Approximate values from a learned model for possibly hypothetical materials (not first-principles results)

ML-r²SCAN predicts that a (001) slab of Zr2CoIrAs2 [Pm] has an estimated gap at face of 0.15 eV. ML-r²SCAN predicts that the (101) surface of Mn2Se4O11 [P-1] has an estimated gap at face of 1.02 eV. ML-r2SCAN+rVV10 predicts that the (100) surface of Ga2AsP [Pmc21] has an estimated gap at face of 1.26 eV. ML-r²SCAN gives a (31-42) slab of Sr6ScAl(BO3)6 [R-3] an estimated gap at face of 3.54 eV. ML-r²SCAN gives a (110) slab of LaCaPO [P4/nmm] an estimated gap at face of 0.85 eV. ML-r²SCAN predicts that a (010) slab of Rb2BeF4 (rubidium tetrafluoroberyllate) [Pnma] has an estimated gap at face of 6.81 eV. ML-r2SCAN+U gives a (131) slab of Li5CrBr8 [Cmmm] an estimated gap at face of 2.07 eV. ML-r²SCAN gives a (110) slab of garnet-type Ca3Fe2Ge3O12 an estimated gap at face of 1.45 eV. ML-r2SCAN+rVV10 gives the (100) surface of HgS [Pnma] an estimated gap at face of 1.32 eV. ML-r²SCAN predicts that a (100) slab of Sr(PO3)2 [Pa-3] has an estimated gap at face of 5.32 eV. ML-r2SCAN+rVV10 predicts that a (100) slab of ordered Mg0.75Zn0.25Te [P-43m] has an estimated gap at face of 1.74 eV. ML-r2SCAN+rVV10 predicts that a (0001) slab of SrMg2P2 [P6_3/mmc] has an estimated gap at face of 1.61 eV.